# Learned estimates of DFT results for known or invented materials (not simulated directly)

rhombohedral intermetallic SrRhMnGa [R3m] / ML-r2SCAN / product of electrical resistivity ρ and carrier mean free path λ: 22 ×10⁻¹⁶ Ω m²
cubic Al16SiSb15 [I-43m] / ML-r2SCAN / product of electrical resistivity ρ and carrier mean free path λ: 66 ×10⁻¹⁶ Ω m²
orthorhombic intermetallic SrAuMg4 [Pmma] / ML-r2SCAN / product of electrical resistivity ρ and carrier mean free path λ: 18 ×10⁻¹⁶ Ω m²
tetragonal intermetallic BaTcZn6 [P4/mmm] / ML-r2SCAN / product of electrical resistivity ρ and carrier mean free path λ: 21 ×10⁻¹⁶ Ω m²
orthorhombic intermetallic BaSrCaAl3 [Amm2] / ML-r2SCAN / product of electrical resistivity ρ and carrier mean free path λ: 34 ×10⁻¹⁶ Ω m²
Hf3Mg2Ga4 [C2/m] / ML-r2SCAN / product of electrical resistivity ρ and carrier mean free path λ: 24 ×10⁻¹⁶ Ω m²
Y3Te5 [P63/mcm] / ML-r2SCAN+rVV10 / product of electrical resistivity ρ and carrier mean free path λ: 56 ×10⁻¹⁶ Ω m²
tetragonal intermetallic Ca2Cu2Sn [P4/mbm] / ML-r2SCAN / product of electrical resistivity ρ and carrier mean free path λ: 17 ×10⁻¹⁶ Ω m²
monoclinic intermetallic Co2Pd3Rh [C2/m] / ML-r2SCAN / product of electrical resistivity ρ and carrier mean free path λ: 10 ×10⁻¹⁶ Ω m²
trigonal potassium iron antimonide KFe12Sb6 [P-31m] / ML-r2SCAN / product of electrical resistivity ρ and carrier mean free path λ: 28 ×10⁻¹⁶ Ω m²
hexagonal bismuth nickel germanide Bi2Ni3Ge [P6_3/mmc] / ML-r2SCAN / product of electrical resistivity ρ and carrier mean free path λ: 12 ×10⁻¹⁶ Ω m²
orthorhombic intermetallic Sc6PdV5 [Cmmm] / ML-r2SCAN / product of electrical resistivity ρ and carrier mean free path λ: 31 ×10⁻¹⁶ Ω m²
trigonal Ni2B3Ir4Rh3 [P-3m1] / ML-r2SCAN / product of electrical resistivity ρ and carrier mean free path λ: 10 ×10⁻¹⁶ Ω m²
rhombohedral Rh6Ru13Pd3Cu4Hf2 [R-3m] / ML-r2SCAN / product of electrical resistivity ρ and carrier mean free path λ: 11 ×10⁻¹⁶ Ω m²
orthorhombic intermetallic CoTiAl4 [Pmma] / ML-r2SCAN / product of electrical resistivity ρ and carrier mean free path λ: 20 ×10⁻¹⁶ Ω m²
monoclinic intermetallic La2Pt2Co [C2/m] / ML-r2SCAN / product of electrical resistivity ρ and carrier mean free path λ: 29 ×10⁻¹⁶ Ω m²